Properties predicted by machine learning (not first-principles results).

formula & method & remark & result \\
\hline
melt-quenched amorphous silicon-antimony-tellurium (18 at.% Si, 11 at.% Sb and 71 at.% Te) & ML-r2SCAN with HSE06's shift & a learned potential made the glass; this method failed a lab check & estimated Tauc gap 0.81 eV \\
junction between GaAs and Si$_{1-x}$Ge$_{x}$ (x = 0.125) grown on GaAs(001) & ML-HSE06 + SOC & this method failed a lab check & hole barrier from the first layer into the second 0.02 eV \\